Formula; Symmetry; Functional; Average linear CTE at 300 K (r2SCAN) [ppm/K]
CuHf8Ge4Se8; R-3m, rhombohedral; ML-r2SCAN, quasi-harmonic to first order; 11
La5NSe4; P-1, triclinic; ML-r2SCAN, quasi-harmonic to first order; 11